Estimates, from a fitted model

# ML-estimated band gap [electronvolts]
CsAg2GeS4 | 2.6
BeSiP2 | 2.0
RbSmGeO4 | 5.2
Sc1.923Cu0.077O3 | 4.1
Li0.8Au0.2S | 1.7
Cd2IN3 (Cc) | 2.5
KPb2Br5 | 3.5
Ba2ZrCu1.2Ag0.8S5 (C2/m) | 1.4
TbH3Se0.03O2.97 | 5.2
Ba2ScInTe5 | 1.2
KCo2BBr2O3 | 3.8
RbGdGeSe4 | 2.4
Sr3Gd2O6 | 5.1
Si0.02Sn1.98S3 | 1.2
Ge2Ag2Se8Sn3 | 1.2
CsPrO2 | 4.0
Al3Ba3Sb6Tb | 0.53
Gd0.98Eu0.01Y0.0067Tb0.0033AlO3 | 7.1
Sb2Te2.25O0.75 | 0.50
Ge(SO3)2 | 5.8
CsEuI3 | 2.7
Li3SeNO3 | 5.1
LiAlCr4S8 | 1.5
Cd2Mg2BeTe5 | 2.6
BaHo0.01Sc1.99O4 | 5.2
Sr0.96La0.04TiO3 | 3.2
MnTl2Ge3S8 | 2.4
MgSrFe4O8 | 2.3
SrSb0.98As0.02 | 0.47
Cu2NiSn0.27Ge0.73O4 | 2.2
Na4Al3Ge3BrO11.9H0.1 | 5.1
BaZr0.87Fe0.13O3 | 3.0